ZrWSe4 (space group Cmm2) / ML-r2SCAN+rVV10 shifted to the HSE06 gap / onset of direct absorption at 10 per μm: 1.80 eV
TcGa4O8 (space group C2/m) / ML-r2SCAN+U shifted to the HSE06 gap / onset of direct absorption at 10 per μm: 4.21 eV